Estimated by a model fitted to DFT

ZrSiO4 [I41/amd], As atom at an interstitial site with charge +3, zircon-type by estimated HSE06 → migration enthalpy 1.32 eV
3C-SiC, Cl_C-V_C pair [+1] by ML-predicted r2SCAN → migration barrier 4.37 eV